Machine-learning estimates, not calculations

ML-predicted r²SCAN+rVV10 gives Ag(111) grown on PdAs₂(111) a work of separation per unit area of 1.83 J/m².